Machine-learning estimates, not calculations

Compound & Theory & Remark & Work of separation [J m-2] \\
\hline
face-centered cubic Pt(111) on top of cubic Cs$_{2}$TeCl$_{6}$(111) & ML-r²SCAN+rVV10 & this method failed a lab check: work of separation & 0.52 \\
P4/nmm TaMoN(001) on Fm-3m ZrN(100) & ML-r²SCAN+rVV10 & - & 1.56 \\
Cu(111) on KBr(001) (rock salt structure) & ML-r²SCAN+rVV10 & this method failed a lab check: a work of adhesion's change between two substrates & 0.41 \\
Cmcm HfTe5(010) on R-3m GaGeTe(0001) & ML-r²SCAN+rVV10 & this method failed a lab check: work of separation & 0.22 \\
TaN(10$\bar{1}$0) (P$\bar{6}$2m) on top of rhombohedral InF$_{3}$(11$\bar{2}$0) & ML-r²SCAN+rVV10 & this method failed a lab check: work of separation & 2.78 \\
hexagonal Ta$_{2}$GaC(0001) on top of cubic BaF$_{2}$(111) & ML-r²SCAN+rVV10 & this method failed a lab check: work of separation & 0.82 \\
P-31c Ti3O(10-10) on Pmmn Ag3Sn(100) & ML-r²SCAN+rVV10 & - & 2.45 \\
RuAl(110) on a ZrO2-terminated BaZrO$_{3}$(001) substrate & ML-r²SCAN+rVV10 & this method failed a lab check: a work of adhesion's change between two substrates & 1.51 \\
hexagonal LiPd(0001) on top of body-centered cubic Li(110) & ML-r²SCAN+rVV10 & - & 2.51 \\
Cu(001) on a PtSi(210) substrate & ML-r²SCAN+rVV10 & this method has passed no lab check, and failed one on pairs that react & 2.65 \\
trigonal Sc$_{2}$C(0001) on top of tetragonal Ta$_{5}$Si$_{3}$(110) & ML-r²SCAN+rVV10 & - & 3.01 \\
orthorhombic perovskite NdScO$_{3}$(100) on top of tetragonal AlGaAs$_{2}$(100) [zincblende (110)] & ML-r²SCAN+rVV10 & - & 1.91 \\
P6222 NbSi2(0001) on Fm-3m YSe(100) & ML-r²SCAN+rVV10 & - & 1.99 \\
orthorhombic Ir$_{3}$Si$_{4}$(100) on top of CuAu-type NbIr(100) & ML-r²SCAN+rVV10 & - & 5.09 \\
cubic GaSb(110) on top of tetragonal AlInAs$_{2}$(112) [zincblende (110)] & ML-r²SCAN+rVV10 & - & 1.48 \\
tetragonal Zr$_{3}$GeO$_{8}$(001) on top of tetragonal NiSi$_{3}$P$_{4}$(100) & ML-r²SCAN+rVV10 & - & 1.4 \\
tetragonal CuAlSe$_{2}$(101) on top of cubic Ca$_{3}$BiN(110) & ML-r²SCAN+rVV10 & - & 0.96 \\
orthorhombic SrSn(010) on top of rhombohedral Bi$_{2}$Te$_{2}$Se(0001) & ML-r²SCAN+rVV10 & this method failed a lab check: work of separation & 0.73 \\
cubic ScS(100) on top of orthorhombic Sr$_{3}$GeO(010) & ML-r²SCAN+rVV10 & this method failed a lab check: work of separation & 0.86 \\
Fm-3m Ni(110) on I4/mcm Fe2B(001) & ML-r²SCAN+rVV10 & - & 4.56 \\
P-6m2 TaN(10-10) on P63/mmc C(0001) & ML-r²SCAN+rVV10 & - & 0.49 \\
La(001) on a polar orthorhombic hafnia-type HfO$_{2}$(100) substrate & ML-r²SCAN+rVV10 & this method failed a lab check: a work of adhesion's change between two substrates & 1.83 \\
C2/m Gd3BiO3(100) on Fddd SrN6(011) & ML-r²SCAN+rVV10 & - & 0.89 \\
Pm-3m SrMg(100) on I41/amd Mo2N(001) & ML-r²SCAN+rVV10 & - & 2.75 \\
Fm-3m ZrN(100) on Im-3m Mo(110) & ML-r²SCAN+rVV10 & - & 3.36 \\
P-6m2 TaN(10-10) on Fd-3m YPt2(100) & ML-r²SCAN+rVV10 & - & 2.34 \\
monoclinic ZnAs$_{2}$(100) on top of cubic Cu$_{3}$NbSe$_{4}$(100) & ML-r²SCAN+rVV10 & - & 0.65 \\
cubic PrH$_{2}$(110) on top of orthorhombic perovskite BaTiO$_{3}$(100) & ML-r²SCAN+rVV10 & this method failed a lab check: work of separation & 1.75 \\
Cu$_{3}$Au(111) on a MoSi-terminated Mo$_{3}$Si(001) substrate & ML-r²SCAN+rVV10 & this method has passed no lab check, and failed one on pairs that react & 3.47 \\
hexagonal Nb$_{3}$Te$_{4}$(10$\bar{1}$0) on top of cubic antiperovskite Sr$_{3}$BiN(100) & ML-r²SCAN+rVV10 & this method failed a lab check: work of separation & 1.5 \\
hexagonal WN(0001) on top of cubic TmAu(111) & ML-r²SCAN+rVV10 & - & 4.57 \\
rhombohedral MgTiO$_{3}$(0001) on top of SiO$_{2}$(101) (P4$_{1}$2$_{1}$2) & ML-r²SCAN+rVV10 & - & 2.31 \\